Surrogate-model predictions

estimated r²SCAN+rVV10 run on Cr(110) on NiSi(111) (MnP structure) (remark: this method has passed no lab check, and failed one on pairs that react) finished: work of interfacial separation per unit area = 4.18 J/m^2
estimated r²SCAN+rVV10 run on Fm-3m VN(100) on Imma Zn2SnO4(010) [spinel (110)] (remark: this method failed a lab check: work of separation) finished: interface separation energy = 2.44 J/m^2
estimated r²SCAN+rVV10 run on cubic VN(100) covered by cubic HoRh(100) finished: interface separation energy = 2.8 J/m^2
estimated r²SCAN+rVV10 run on I4/mmm MoSi2(101) on P42/mnm MgF2(100) (remark: this method failed a lab check: work of separation) finished: interface separation energy = 0.29 J/m^2
estimated r²SCAN+rVV10 run on cubic BP(110) covered by tetragonal Sn(101) (remark: this method failed a lab check: work of separation) finished: interface separation energy = 1.37 J/m^2
estimated r²SCAN+rVV10 run on hexagonal Pt2Ge(10-10) covered by cubic PtAl(100) finished: interface separation energy = 3.08 J/m^2
estimated r²SCAN+rVV10 run on tetragonal Sr4P2O(001) covered by cubic Li2S(111) finished: interface separation energy = 0.73 J/m^2
estimated r²SCAN+rVV10 run on orthorhombic Na3AgO2(110) covered by rhombohedral CuCrO2(1-102) finished: interface separation energy = 1.53 J/m^2